Learned estimates of DFT results for real and hypothetical materials (not first-principles results)

ML-r²SCAN+rVV10 run on Al3Sc(111) bonded to Bi2O3(010) (remark: this method failed a lab check) finished: contact angle = 99 degrees
ML-r²SCAN+rVV10 run on Sb(0001) bonded to PtSi(111) (remark: this method failed a lab check) finished: contact angle = 0 degrees
ML-r²SCAN+rVV10 run on CuPd(110) bonded to KCl(110) (remark: this method failed a lab check) finished: contact angle = 135 degrees
ML-r²SCAN+rVV10 run on CoAl(110) bonded to VC(110) (remark: this method failed a lab check) finished: contact angle = 53 degrees
ML-r²SCAN+rVV10 run on Pb(001) on Ti-ended CaTiO3(010) (orthorhombic perovskite structure) (remark: this method failed a lab check) finished: contact angle = 85 degrees
ML-r²SCAN+rVV10 run on Ag(111) bonded to Ti-terminated Ti3SiC2(0001) (remark: this method failed a lab check) finished: contact angle = 0 degrees
ML-r²SCAN+rVV10 run on W(110) bonded to Ta2O5(110) (remark: this method failed a lab check) finished: contact angle = 125 degrees
ML-r²SCAN+rVV10 run on Tl(0001) bonded to NbB(111) (remark: this method failed a lab check) finished: contact angle = 0 degrees